ML estimates for known or invented materials (not simulated directly).

[ML-r2SCAN + spin-orbit coupling] CsAgCu2Se2 [C2/m]: valence-band spin splitting = 0.00 meV
[ML-r2SCAN + spin-orbit coupling] NaAlH15C5N13 [F-43m]: valence-band spin splitting = 0.00 meV
[ML-r2SCAN + spin-orbit coupling] Sb2SiS5 [P-1]: valence-band spin splitting = 0.00 meV
[ML-r2SCAN + spin-orbit coupling] Rb2KInBr6 [I4/m]: valence-band spin splitting = 0.00 meV
[ML-r2SCAN + spin-orbit coupling] RuTeSe [P21/c]: valence-band spin splitting = 0.00 meV
[ML-r2SCAN + spin-orbit coupling] VO3 [Aea2]: valence-band spin splitting = 0.04 meV
[ML-r2SCAN + spin-orbit coupling] K2MgBi2S6 [P21/c]: valence-band spin splitting = 0.00 meV
[ML-r2SCAN + spin-orbit coupling] K2HfTi3Zn2CdO12 [Pm]: valence-band spin splitting = 0.11 meV